In0.25Al0.75As/GaAs0.25Sb0.75 on GaSb(110) by ML-HSE06 + spin-orbit coupling (remark: this method failed a lab check) -> electron barrier from the first layer into the second -0.09 eV
a-Si36Se64 by an ML model of a learned potential -> density 3.00 g/cm³
Sb2Te3 monolayer contacted by Ta2Se by ML-r2SCAN+rVV10 with HSE06 band edges (remark: this method failed a lab check) -> electron barrier -0.25 eV
Co54Ga27P19 amorphous alloy by ML-DFT-r2SCAN (remark: a learned potential made the glass; the modulus is about 15% above a fully relaxed glass's) -> Young's modulus 147 GPa